# A fitted model's guesses for real and hypothetical materials (not simulated directly)

Compound; Space group; System; Functional; Remark; Result
Hf8B3Mo2C3; No. 99; (110)-oriented surface; ML-r²SCAN; -; r²SCAN ΔE_ads(H) -1.36 eV
I41/amd Sn(110) on Im-3m Nb(100); -; -; ML-r2SCAN+rVV10; this method failed a lab check; ideal work of separation (W_sep) 3.15 J m⁻²
52.8Ta2O5·23.6Al2O3·12.3Bi2O3·11.3TiO2 glass; -; -; ML-r2SCAN+rVV10; a learned potential made the glass; ρ 6.82 g cm⁻³
51.5Al2O3·39.4HfO2·9.1ZrO2 glass; -; -; ML-r2SCAN+rVV10; a learned potential made the glass; ρ 5.37 g cm⁻³
BaY8Pd2Pt2Rh; R-3m; -; ML-r²SCAN; -; plasma frequency ωp 2.77 eV
ScZnInAg; No. 183; neutral v(In) center, In-rich; ML-r²SCAN; -; ΔEf 1.46 eV
Cu11P; No. 164; (20-21)-oriented surface; ML-r²SCAN; -; surface energy γ 1.43 J m⁻²
β-Al0.25In0.25Ga1.5O3–β-AlIn0.25Ga0.75O3 heterointerface grown on β-Al1.5Ga0.5O3(−201); -; -; an ML model of a dielectric-dependent hybrid+SOC; this method failed a lab check; valence-band offset (first layer minus the second layer) 0.18 eV
SiZrS; No. 129; (001)-oriented surface; ML-r²SCAN; -; energy of adsorption of H2O (r²SCAN meta-GGA) -0.61 eV
TcSi23O48; No. 1; for T = 300 K; ML-r²SCAN; -; phonon thermal conductivity of the isotopically pure crystal 2.74 W/(m K)
Sr2ZnO2(SeO4); No. 7; -; ML-r²SCAN; -; shear modulus μ 32.2 GPa
As7Sb16Te13Se64 glass; -; -; ML-r2SCAN with HSE06's shift; "a learned potential made the glass; this method failed a lab check"; predicted Tauc gap energy ET 1.07 eV